ML-DFT-r2SCAN predicts that Ca(BH4)2 (Fddd) has a me* of 0.78 m0.
ML-r2SCAN+rVV10 gives a neutral Bi vacancy in Na6U3Bi5Se15 (I4/mmm) (Bi-rich) an energy of formation of 0.36 eV.